Estimates, from a fitted model

Columns: ML-estimated unit-cell parameter a [Å]; ML-estimated average atomic volume [Å³]
Ca0.94Eu0.06B6 (Pm-3m, cubic) is 4.390, 10.32
Hg3PBrO4 (P63mc) is 7.74, 17.07
TlLaSe2 (R-3m, rhombohedral) is 4.396, 31.4
Er2FeGe2Ru4 (I4/mmm, tetragonal) is 8.38, 16.10
Zn4SeS3 (P-4m2, tetragonal) is 4.103, 20.4
Y3Ni13B0.8O1.2 (P6/mmm) is 5.255, 12.93
Er0.9Y0.1 (P6_3/mmc, hexagonal) is 4.604, 30.7
Li6CoS4 (P6_3mc, hexagonal) is 7.22, 16.05
PrFe4Co3O12 (Im-3, cubic) is 7.38, 10.08
AgCs2MoF6 (Fm-3m, cubic) is 9.17, 18.41
Ba2Ca2Cu3ZnO8 (P4/mmm, tetragonal) is 4.039, 13.87
Mn0.9Cu2.1SnN0.76 (Pm-3m, cubic) is 4.323, 13.71
RbYSe2 (Fm-3m, cubic) is 4.268, 30.2
Y0.25Sc0.75Mn2.4H13.56Al6.04 (Fd-3m, cubic) is 9.04, 9.59
Fe1.04Te0.42O0.58 (P4/nmm) is 3.631, 15.60
PrSnSi (I4/mmm, tetragonal) is 4.352, 24.3
SrW4Sb12 (Im-3, cubic) is 10.00, 24.1
PrAl2ClO4 (P4/mmm, tetragonal) is 5.132, 13.77
Mn3Ga2Si3O12 garnet is 11.86, 10.15
BiRh3 (Fm-3m, cubic) is 4.703, 15.89
Sb2Te2.69Se0.31 (R-3m, rhombohedral) is 4.214, 31.4
BaAlP0.05Ge0.95H (P3m1, trigonal) is 4.395, 21.5
Co3Sn2S1.82Se0.18 (R-3m) is 5.485, 15.64
Ca5Sb3H (I4/mcm, tetragonal) is 7.42, 26.9